At the ML-r²SCAN+rVV10 with HSE06 band edges level, monolayer SnSe on a Co(0001) electrode (remark: this method failed a lab check) shows an electron barrier of 0.72 eV.

According to ML-r²SCAN+rVV10 with HSE06 band edges, monolayer Bi₂Se₃ on a NiSi₂(110) electrode (remark: this method failed a lab check) has an electron barrier of -0.69 eV.

According to ML-r²SCAN+rVV10 with HSE06 band edges, monolayer α-In₂Se₃ (octahedral In down) on an As(0001) electrode (remark: this method failed a lab check) has an electron barrier of -0.32 eV.

According to ML-r²SCAN+rVV10 with HSE06 band edges, monolayer MoTe₂ on a Pt₃Sn(111) electrode (remark: this method failed a lab check) has an electron barrier of 0.67 eV.

According to ML-r²SCAN+rVV10 with HSE06 band edges, monolayer GaSe on a Cr(110) electrode (remark: this method failed a lab check) has an electron barrier of 0.93 eV.

At the ML-r²SCAN+rVV10 with HSE06 band edges level, monolayer SnS₂ on a Tl(101̄0) electrode (remark: this method failed a lab check) shows an electron barrier of 0.16 eV.

According to ML-r²SCAN+rVV10 with HSE06 band edges, monolayer α-In₂Se₃ (octahedral In down) on a Co(0001) electrode (remark: this method failed a lab check) has an electron barrier of -0.31 eV.

According to ML-r²SCAN+rVV10 with HSE06 band edges, monolayer GeS on RuO2(110) (remark: this method failed a lab check) has an electron barrier of 1.50 eV.

According to ML-r²SCAN+rVV10 with HSE06 band edges, monolayer HfSe₂ on a Sc(0001) electrode (remark: this method failed a lab check) has an electron barrier of 0.16 eV.

At the ML-r²SCAN+rVV10 with HSE06 band edges level, monolayer ZrS3 on HfSiS (remark: this method failed a lab check) shows an electron barrier of 0.19 eV.

According to ML-r²SCAN+rVV10 with HSE06 band edges, monolayer GeS on NiSi2(111) (remark: this method failed a lab check) has an electron barrier of 1.12 eV.

At the ML-r²SCAN+rVV10 with HSE06 band edges level, monolayer MoTe₂ on an AuAl₂(111) electrode (remark: this method failed a lab check) shows an electron barrier of 0.54 eV.

At the ML-r²SCAN+rVV10 with HSE06 band edges level, monolayer MoSSe (S side down) on an IrTe₂ electrode (remark: this method failed a lab check) shows an electron barrier of 0.57 eV.

According to ML-r²SCAN+rVV10 with HSE06 band edges, monolayer MoSe₂ on a PtTe electrode (remark: this method failed a lab check) has an electron barrier of 1.01 eV.

At the ML-r²SCAN+rVV10 with HSE06 band edges level, monolayer InSe on a ZrSiS electrode (remark: this method failed a lab check) shows an electron barrier of 0.72 eV.

At the ML-r²SCAN+rVV10 with HSE06 band edges level, monolayer PtTe₂ on a Mg(0001) electrode (remark: this method failed a lab check) shows an electron barrier of 0.85 eV.

At the ML-r²SCAN+rVV10 with HSE06 band edges level, monolayer MoTe₂ on a Rh(110) electrode (remark: this method failed a lab check) shows an electron barrier of 0.76 eV.

According to ML-r²SCAN+rVV10 with HSE06 band edges, monolayer MoSe₂ on a Hf(0001) electrode (remark: this method failed a lab check) has an electron barrier of 0.76 eV.

According to ML-r²SCAN+rVV10 with HSE06 band edges, monolayer MoSe2 on Fe(110) (remark: this method failed a lab check) has an electron barrier of 0.79 eV.

According to ML-r²SCAN+rVV10 with HSE06 band edges, monolayer PtS2 on Td-MoTe2 (remark: this method failed a lab check) has an electron barrier of 0.71 eV.

According to ML-r²SCAN+rVV10 with HSE06 band edges, monolayer BiOCl on a ZrSiSe electrode (remark: this method failed a lab check) has an electron barrier of 0.22 eV.

According to ML-r²SCAN+rVV10 with HSE06 band edges, monolayer HfSe₂ on a Tl(101̄0) electrode (remark: this method failed a lab check) has an electron barrier of 0.18 eV.

According to ML-r²SCAN+rVV10 with HSE06 band edges, monolayer MoSe₂ on a TaSe₂ electrode (remark: this method failed a lab check) has an electron barrier of 1.58 eV.

According to ML-r²SCAN+rVV10 with HSE06 band edges, monolayer WSSe (Se side down) on a ZrC(100) electrode (remark: this method failed a lab check) has an electron barrier of 0.66 eV.